Rough figures, taken from calculations and perturbed at random.

Within the approximate PBE0 approximation, the transition level ε(-1/0) measured from the VBM for the Al_Si–C_Si pair in beta-trisilicon tetranitride takes the value 1.6 eV.
Result for the N_O–Cu_i pair in monoclinic hafnium dioxide (No. 14) (remark: the host may rearrange around N_O–Cu_i(+6); N_O–Cu_i(+6) may not be converged; N_O–Cu_i(+5) may not be converged), approximate PBE0 level, transition level ε(+5/+6) measured from the VBM: 1.33 eV.
Approximate r2SCAN | the Al_Si–H_i pair in alpha-quartz silicon dioxide (remark: Al_Si–H_i(-2) is lower with its parts further apart) | transition level ε(-2/0) measured from the VBM | 5.7 eV
With approximate HSE06, the transition level ε(0/+1) measured from the VBM for the Ge_Al–v_Al pair in wurtzite aluminium nitride (No. 186) is 1.34 eV.
Estimated transition level ε(-3/-2) measured from the VBM for a vacancy of Hf next to a vacancy of O in monoclinic HfO2 (P21/c) (approximate r2SCAN): 4.04 eV.
The approximate HSE06 data give the transition level ε(+1/+2) measured from the VBM for the Si_In–O_i pair in bixbyite indium sesquioxide as about 0.69 eV.
If you need the transition level ε(+1/+3) measured from the VBM for the B_Be–v_O pair in wurtzite beryllia (No. 186) (remark: B_Be–v_O can rearrange into a lower defect), approximate r2SCAN gives about 2.62 eV.
The approximate HSE06 data give the transition level ε(-2/-1) measured from the VBM for the v_O–H_i pair in hafnium zirconate (HfZrO4) (No. 7, chemically ordered alloy) as about 5.9 eV.
In approximate HSE06, the transition level ε(-1/0) measured from the VBM associated with Ti on Si's site next to a vacancy of N in beta-Si3N4 (P63/m) is 2.8 eV.
With approximate HSE06, the transition level ε(0/+1) measured from the VBM for the N_O–N_O pair in α-quartz germanium oxide is about 3.32 eV.
Our approximate HSE06 estimate of the transition level ε(-1/0) measured from the VBM for the As_C–As_C pair in carbon (C) (No. 227) (remark: As_C–As_C(0) has rearranged away from the named sites; the host may rearrange around As_C–As_C(0); As_C–As_C(0) may not be converged; As_C–As_C(-1) has rearranged away from the named sites; the host may rearrange around As_C–As_C(-1); As_C–As_C(-1) may not be converged) is about 4.30 eV.
Estimated transition level ε(-4/-3) measured from the VBM for the Mg_Ga–v_Ga pair in wurtzite gallium(III) nitride (No. 186) (remark: Mg_Ga–v_Ga(-4) may not be converged; Mg_Ga–v_Ga can rearrange into a lower defect) (approximate r2SCAN): about 2.2 eV.
Result for the N_O–v_Cu pair in cuprite (dicopper oxide), approximate r2SCAN level, transition level ε(-1/0) measured from the VBM: about -0.03 eV.
The predicted transition level ε(-2/0) measured from the VBM for the Al_Si–F_O pair in sinoite (disilicon dinitride oxide), using approximate HSE06, is 5.09 eV.
Density functional theory with approximate PBE0 puts the transition level ε(+1/+2) measured from the VBM for the C_O–Na_i pair in quartz (silicon dioxide) (No. 154) (remark: C_O–Na_i(+2) may not be converged; C_O–Na_i(+1) is lower with its parts further apart) at 2.23 eV.
Within the approximate r2SCAN approximation, the transition level ε(0/+2) measured from the VBM for Cl on S's site next to interstitial H in zinc-blende ZnS (F-43m) (remark: Cl_S–H_i(+2) is lower with its parts further apart) takes the value 0.54 eV.
Going by approximate r2SCAN, the transition level ε(+2/+3) measured from the VBM for the H_i–H_i pair in α-aluminium oxide (No. 167) (remark: a lower state of H_i–H_i(+3) may be missing) should be 0.0 eV.
In approximate HSE06, the transition level ε(-1/0) measured from the VBM associated with the Zn_Al–Zn_Al pair in sapphire (aluminium oxide) is about 0.49 eV.
